Within ML-r²SCAN, LiCaFeCr2NbO8(1 0 0) (space group C2/m, #12) is found to have a DFT-r2SCAN adsorption energy of atomic hydrogen of -0.38 eV.
Sr9Li6Ga10Si5(0 1 0) (space group Cmcm, #63) was studied in ML-RPBE, where its DFT-RPBE adsorption energy E_ads of N equals -0.31 eV.
Within ML-r²SCAN, Mg7Sc12Zn8In(01-15) (space group R3m, #160) is found to have an E_ads of CO (r2SCAN) of -2.98 eV.
Within ML-RPBE, NbTe4(2 1 1) (space group P4/mcc, #124) is found to have a DFT-RPBE adsorption energy E_ads of C of 4.41 eV.
Within an ML model of the study of adsorption in HSE06 (starting from r2SCAN's structures), Hf16CuGe4C8Se8(10-10) (space group P6_3/mmc, #194) is found to have a HSE06-calculated oxygen adsorption energy ΔE_O of -1.50 eV.
Within ML-r²SCAN, the (0001) surface of Fe7Sn4 (space group P63/mmc) is found to have a DFT-r2SCAN adsorption energy of atomic hydrogen of -0.70 eV.
La2Mo2N5(0 0 1) (space group P4/mmm, #123) was studied in an ML model of the study of adsorption in HSE06 (starting from r2SCAN's structures), where its HSE06 adsorption energy of CO equals -1.13 eV.
Within ML-r²SCAN, WSnGe(1 0 0) (space group P2_1/m, #11) is found to have an E_ads of CO (r2SCAN) of -0.87 eV.
Within ML-RPBE, MnPtIrSn(1 1 1) (space group P4_2/mmc, #131) is found to have a DFT-RPBE adsorption energy E_ads of O of 0.57 eV.
Within an ML model of the study of adsorption in HSE06 (starting from r2SCAN's structures), the (100) surface of Hf2MnIn14Pt7 (space group P4mm) is found to have a HSE06 adsorption energy of CO of -1.35 eV.
Y2Au4Ga3(0 1 0) (space group Cmce, #64) was studied in an ML model of the study of adsorption in HSE06+D4 (starting from r2SCAN's structures), where its H adsorption energy (HSE06+D4) equals -0.39 eV.
The (11-3) surface of Sc2V3Si4 (space group P21/c) was studied in ML-RPBE, where its DFT-RPBE adsorption energy E_ads of O equals -2.30 eV.
Lu2Nb2Pr(2 0 1) (space group P4/mbm, #127) was studied in ML-r²SCAN, where its E_ads of NH3 (r2SCAN) equals -1.09 eV.
Within ML-RPBE, orthorhombic Fe7C3(1 0 0) (space group Pnma, #62) is found to have a DFT-RPBE adsorption energy E_ads of Cl of -1.24 eV.
Within ML-RPBE, the (102) surface of MgMnN2 (space group I-4) is found to have a DFT-RPBE adsorption energy E_ads of O of 0.37 eV.
CsAu2Bi2(1 0 -2) (space group P2_1/m, #11) was studied in an ML model of the study of adsorption in HSE06 (starting from r2SCAN's structures), where its HSE06-calculated hydrogen adsorption energy ΔE_H equals 0.14 eV.